# Approximate values from a learned model

largely disordered Ni3Sr on an amorphous HfO2 substrate; ML-r2SCAN (remark: a learned potential made the glass; this method failed a lab check); effective metal work function 3.55 eV
Fe3Ba on an amorphous HfSiO4 substrate; ML-r2SCAN (remark: a learned potential made the glass; this method failed a lab check); effective metal work function 3.65 eV
BiY on an amorphous HfO2 substrate; ML-r2SCAN (remark: a learned potential made the glass; this method failed a lab check); effective metal work function 3.36 eV
W3Os on an amorphous HfO2 substrate; ML-r2SCAN (remark: a learned potential made the glass; this method failed a lab check); effective metal work function 3.97 eV
BeMo3 on an amorphous Al2O3 substrate; ML-r2SCAN (remark: a learned potential made the glass; this method failed a lab check); effective metal work function 3.98 eV
crystalline AuNb on an amorphous HfSiO4 substrate; ML-r2SCAN (remark: a learned potential made the glass; this method failed a lab check); effective metal work function 4.38 eV
Ir3Lu on an amorphous HfO2 substrate; ML-r2SCAN (remark: a learned potential made the glass; this method failed a lab check); effective metal work function 4.04 eV
crystalline NiRh on an amorphous HfO2 substrate, with 4.5 interfacial O atoms per nm²; ML-r2SCAN (remark: a learned potential made the glass; this method failed a lab check); effective metal work function 5.42 eV
NiMg on amorphous ZrO2; ML-r2SCAN (remark: a learned potential made the glass; this method failed a lab check); effective metal work function 3.58 eV
Pd3Bi on an amorphous HfO2 substrate; ML-r2SCAN (remark: a learned potential made the glass; this method failed a lab check); effective metal work function 4.51 eV
Pt3Zr on an amorphous HfSiO4 substrate, with 7 interfacial O atoms per nm²; ML-r2SCAN (remark: a learned potential made the glass; this method failed a lab check); effective metal work function 5.62 eV
Os3Ag on an amorphous SiO2 substrate; ML-r2SCAN (remark: a learned potential made the glass; this method failed a lab check); effective metal work function 4.02 eV